Estimates from a network trained on simulations for known or invented materials (not simulated directly):

When amorphous aluminum titanium oxide (Ti/(Al+Ti) = 0.09) is calculated with ML-r²SCAN with HSE06's shift (remark: a learned potential made the glass; this method failed a lab check), the predicted band gap energy by the Tauc method is 4.3 eV.
When the (01-1) surface of YPS4 (P-1) is calculated with ML-r²SCAN+rVV10, the γ$_{surf}$ is 0.2 J/m².
When the (010) facet of HTiRuO$_6$ (No. 33) is calculated with ML-r2SCAN, the γ$_{surf}$ is 0.6 J/m².
We ran ML-HSE06 on AgMnTeO$_6$ (No. 149) and found that its predicted bandgap energy is 0.0 eV.
When BaCaLaBiO$_6$ (No. 134) is calculated with ML-r2SCAN, the effective mass of holes is 2.9 m_0.
We ran ML-r2SCAN on La$_5$RhAg$_4$ (No. 123) and found that its G-modulus is 16 GPa.
We ran ML-HSE06, on the structure from r²SCAN+rVV10 on SiTe$_2$ (No. 137) and found that its electronic contribution to the relative permittivity at the HSE06 level is 9.
We ran ML-r²SCAN+rVV10 with HSE06 band edges on the α-cristobalite-structured SiO$_2$(001)/Ti(0001) interface and found that its φ$_{Bn}$ is 2.7 eV.